Approximate values: calculated results with some random noise added.

Within approximate HSE, the pair binding energy for neutral pair from neutral constituents (energy cost of separating the pair) for the vacancy-vacancy pair (V$_{\mathrm{Sb}}$–V$_{\mathrm{Ga}}$) in zincblende gallium antimonide (remark: v_Sb can rearrange into a lower defect) comes to about 2.70 eV.
Approximate HSE pair binding energy for neutral pair from neutral constituents (energy cost of separating the pair) for the Si-B pair (Si$_{\mathrm{Ga}}$–B$_{\mathrm{Ga}}$) in zincblende gallium arsenide: about 0.50 eV.
The entry for the F-Li pair (F$_{\mathrm{i}}$–Li$_{\mathrm{Ga}}$) in α-gallium nitride (remark: Li_Ga–F_i(0) can rearrange into a lower defect; Li_Ga–F_i can rearrange into a lower defect; F_i can rearrange into a lower defect) records the approximate HSE pair binding energy for neutral pair from neutral constituents (energy cost of separating the pair) as 2.65 eV.
Evaluating the pair binding energy for neutral pair from neutral constituents (energy cost of separating the pair) for N on S's site next to O on S's site in 2H-WS2 (P63/mmc) (remark: N_S–O_S(0) has its parts in two layers) with approximate HSE gives -0.16 eV.
Density functional theory with approximate HSE puts the pair binding energy for neutral pair from neutral constituents (energy cost of separating the pair) for Te on As's site next to a vacancy of Ga in zinc-blende GaAs (F-43m) (remark: v_Ga can rearrange into a lower defect) at 1.70 eV.
Approximate HSE puts the pair binding energy for neutral pair from neutral constituents (energy cost of separating the pair) for the Te-Sb pair (Te$_{\mathrm{Si}}$–Sb$_{\mathrm{Si}}$) in diamond cubic silicon at about 0.66 eV.
For the Si-N pair (Si$_{\mathrm{Hf}}$–N$_{\mathrm{O}}$) in hafnium oxide (Pca2$_1$), the pair binding energy for neutral pair from neutral constituents (energy cost of separating the pair) expected from approximate HSE is 0.52 eV.
Density functional theory with approximate HSE puts the pair binding energy for neutral pair from neutral constituents (energy cost of separating the pair) for Ga on In's site next to interstitial O in bixbyite In2O3 (Ia-3) at about 0.37 eV.
When C on O's site next to Fe on Ga's site in beta-Ga2O3 (C2/m) is treated with approximate HSE, the pair binding energy for neutral pair from neutral constituents (energy cost of separating the pair) is 0.0 eV.
Turning to N on C's site next to interstitial F in 4H-SiC (P63mc), the approximate HSE pair binding energy for neutral pair from neutral constituents (energy cost of separating the pair) amounts to 3.8 eV.
The approximate HSE result for the pair binding energy for neutral pair from neutral constituents (energy cost of separating the pair) of the F-Ca pair (F$_{\mathrm{O}}$–Ca$_{\mathrm{Zr}}$) in monoclinic zirconia (remark: the host may rearrange around Ca_Zr(0)) is 4.7 eV.
Method: approximate HSE; property: pair binding energy for neutral pair from neutral constituents (energy cost of separating the pair); structure: the Zn-Ga pair (Zn$_{\mathrm{Si}}$–Ga$_{\mathrm{Si}}$) in silicon-I; value: about 1.30 eV.
For Mo on In's site next to Zn on In's site in bixbyite In2O3 (Ia-3), the pair binding energy for neutral pair from neutral constituents (energy cost of separating the pair) at the approximate HSE level of theory is about 2.32 eV.
What does approximate HSE give for the pair binding energy for neutral pair from neutral constituents (energy cost of separating the pair) of the Ti-Mg pair (Ti$_{\mathrm{Hf}}$–Mg$_{\mathrm{Hf}}$) in HZO (Pc, alloy with ordered site occupancy) (remark: the host may rearrange around Mg_Hf(0))? about 0.46 eV.
For the F-F pair (F$_{\mathrm{O}}$–F$_{\mathrm{O}}$) in monoclinic zirconia, the pair binding energy for neutral pair from neutral constituents (energy cost of separating the pair) expected from approximate HSE is about -0.08 eV.
At the approximate HSE level, the pair binding energy for neutral pair from neutral constituents (energy cost of separating the pair) for Cl on O's site next to Si on Al's site in α-Al2O3 (R-3c) is about 3.09 eV.
Property: pair binding energy for neutral pair from neutral constituents (energy cost of separating the pair); system: P on Si's site next to P on Si's site in 4H-SiC (P63mc); approximate HSE value: about 0.01 eV.
